Approximate values from a learned model for materials that may not exist.

When Ta interstitial migration in HfTaN$_{3}$ in Pcca (ion charge: 2, path: the easiest) is calculated with ML-r2SCAN on a learned potential's paths, the migration barrier is 1.58 eV.

We ran ML-r2SCAN+rVV10 with HSE06 band edges on a CoAl (110)/Sr-terminated SrSnO$_{3}$ (010) stack and found that its electron barrier is 0.22 eV.

We ran ML-r2SCAN on ZnSe (110) contacted by Ti$_{2}$Pd and found that its interface energy is 0.28 J/m².

When Ba$_{7}$CaPd$_{2}$Se$_{12}$ in Pca2$_{1}$ is calculated with ML-r2SCAN, the electronic permittivity is 7.82.